Rough figures, taken from calculations and perturbed at random

With approximate HSE06, we obtain for Sc on the Hf sublattice adjacent to F at an interstitial site in monoclinic HfO2 (remark: Sc_Hf–F_i(0) can rearrange into a lower defect; the host may rearrange around Sc_Hf–F_i(0); the host may rearrange around Sc_Hf–F_i(-1); Sc_Hf–F_i can rearrange into a lower defect) a 0/-1 level relative to the VBM of 1.24 eV.
With approximate HSE06, we obtain for C substituting for Al with a single La atom replacing Al as its nearest neighbour in α-Al2O3 (remark: C_Al–La_Al(+3) may not be converged; the host may rearrange around C_Al–La_Al(+3)) a position of the +3/+2 level above the VBM of 0.14 eV.
With approximate HSE06, we obtain for Ti in place of one Hf atom next to an Y_Zr substitution in HfZrO4 (space group Pc) (an ordered alloy) a binding energy (positive if they attract) (Ti_Hf(0) + Y_Zr(0) → Ti_Hf–Y_Zr(0)) of 1.01 eV.
With approximate HSE06, we obtain for a nearest-neighbor pair of interstitial H and Al on the Si site in 3C-SiC (remark: Al_Si(0) may not be converged) a binding energy of the neutral pair of 3.41 eV.